Learned estimates of DFT results for known or invented materials (not calculations).

1. TiSe2/ML SnSe2 contact: ML-r2SCAN+rVV10 unrelaxed work of separation 0.2 J/m²
2. monolayer ZrS2 on RuO2(110): ML-r2SCAN+rVV10 unrelaxed work of separation 0.3 J/m²
3. HfN(100)/ML BiOI contact: ML-r2SCAN+rVV10 unrelaxed work of separation 1.0 J/m²
4. monolayer SnO on NbN(100): ML-r2SCAN+rVV10 unrelaxed work of separation 1.2 J/m²